Compound & Space group & Method & Direct absorption onset at α = 1 μm⁻¹ [eV] \\
\hline
ZrGaScZnN$_4$ & R3, #146 & ML-r²SCAN shifted to the HSE06 gap & 3.85 \\
Cr$_3$Co$_2$KS$_8$ & C2/m, #12 & ML-r²SCAN shifted to the HSE06 gap & 1.83 \\
Cr$_3$K$_2$O$_{10}$ & P2$_1$/c, #14 & ML-r²SCAN shifted to the HSE06 gap & 3.71 \\
BaAs$_2$Xe$_2$F$_{12}$ & P$\bar{1}$, #2 & ML-r²SCAN+rVV10 shifted to the HSE06 gap & 5.24 \\
Ge$_2$P$_2$Se$_6$ & Pc, #7 & ML-r²SCAN+rVV10 shifted to the HSE06 gap & 2.41 \\
Ni$_3$BaO$_6$ & C2/m, #12 & ML-r²SCAN shifted to the HSE06 gap & 2.42 \\
Lu$_3$YCs$_{12}$B$_8$O$_{24}$ & P4/nmm, #129 & ML-r²SCAN shifted to the HSE06 gap & 5.59 \\
NaH2SnI & Cmcm & ML-r²SCAN+rVV10 shifted to the HSE06 gap & 2.79 \\